Output of a DFT surrogate for possibly hypothetical materials.

[ML-r²SCAN] orthorhombic Ba6Y5Sr (space group Immm): g(EF) = 0.95 per eV per atom